Surrogate-model predictions

When a Th(111)/Pt3Si(110) stack is calculated with estimated r2SCAN+rVV10, the ideal work of separation (W_sep) is 4.1 J/m².
When Pm-3m RuAl(111) on P6222 NbGe2(10-11) is calculated with estimated r2SCAN+rVV10, the ideal work of separation (W_sep) is 4.7 J/m².
We ran estimated r2SCAN+rVV10 on a VTc(110)/CuAlTe2(110) stack (remark: this method failed a lab check: work of separation) and found that its ideal work of separation (W_sep) is 2.2 J/m².
We ran estimated r2SCAN+rVV10 on a Si2N2O(010)/SrCl2(111) stack and found that its ideal work of separation (W_sep) is 0.8 J/m².
When a BaAg2(011)/ZrTe5(010) stack is calculated with estimated r2SCAN+rVV10, the ideal work of separation (W_sep) is 1 J/m².
When a Re(0001)/PbI2(0001) [4H polytype] stack is calculated with estimated r2SCAN+rVV10 (remark: this method failed a lab check: work of separation), the ideal work of separation (W_sep) is 0.5 J/m².
When an Ir2P(110)/BaMoO3(110) stack is calculated with estimated r2SCAN+rVV10, the ideal work of separation (W_sep) is 2 J/m².
We ran estimated r2SCAN+rVV10 on the Sc(0001)/NaTaO3(120) interface (remark: this method failed a lab check: a work of adhesion's change between two substrates) and found that its separation work is 2.4 J/m².
When a PtGeSe(010)/PbZrO3(001) stack is calculated with estimated r2SCAN+rVV10, the ideal work of separation (W_sep) is 0.7 J/m².
When the Bi(0001)/α-silicon nitride-type Si3N4(10−10) interface is calculated with estimated r2SCAN+rVV10 (remark: this method failed its lab check), the separation work is 0.7 J/m².
We ran estimated r2SCAN+rVV10 on a rhombohedral CuAlO2(01-12)/NdB3O6(10-1) stack and found that its ideal work of separation (W_sep) is 0.9 J/m².
We ran estimated r2SCAN+rVV10 on a SiO2(001) [I-42d]/BaNiO3(11-20) stack and found that its ideal work of separation (W_sep) is 2.7 J/m².
We ran estimated r2SCAN+rVV10 on a ThIr5(11-21)/Mg2SiO4(010) stack (remark: this method failed a lab check: work of separation) and found that its ideal work of separation (W_sep) is 1.9 J/m².
We ran estimated r2SCAN+rVV10 on a TaMoN(001)/HgPo(110) stack and found that its ideal work of separation (W_sep) is 1.3 J/m².
When a Fe(100)/Y2C(10-14) stack is calculated with estimated r2SCAN+rVV10, the ideal work of separation (W_sep) is 2.5 J/m².
We ran estimated r2SCAN+rVV10 on a SrSb2O6(10-12)/rhombohedral LaAlO3(01-12) stack and found that its ideal work of separation (W_sep) is 2.1 J/m².
We ran estimated r2SCAN+rVV10 on an YGa2(11-20)/LaOF(100) stack (remark: this method failed a lab check: work of separation) and found that its ideal work of separation (W_sep) is 1 J/m².
We ran estimated r2SCAN+rVV10 on a Ba2ZnSb2(110)/Rb2Se3(110) stack and found that its ideal work of separation (W_sep) is 0.5 J/m².
We ran estimated r2SCAN+rVV10 on a CdP2(100)/SiC(110) [F-43m] stack and found that its ideal work of separation (W_sep) is 1.3 J/m².
We ran estimated r2SCAN+rVV10 on Ir(111) on TiO2-ended BaTiO3(001) (cubic perovskite structure) (remark: this method failed a lab check: a work of adhesion's change between two substrates) and found that its separation work is 1.7 J/m².
We ran estimated r2SCAN+rVV10 on a SrTiO3(100)/Si(111) stack and found that its ideal work of separation (W_sep) is 1.5 J/m².
We ran estimated r2SCAN+rVV10 on P63/mmc Ti3AlC2(0001) on Fd-3m YIr2(100) and found that its ideal work of separation (W_sep) is 4.5 J/m².
When a Ni2Ge(100)/BaTiF6(10-10) stack is calculated with estimated r2SCAN+rVV10 (remark: this method failed a lab check: work of separation), the ideal work of separation (W_sep) is 0.5 J/m².
We ran estimated r2SCAN+rVV10 on a cubic ZnS(100)/Ba3SiO5(001) stack and found that its ideal work of separation (W_sep) is 1.2 J/m².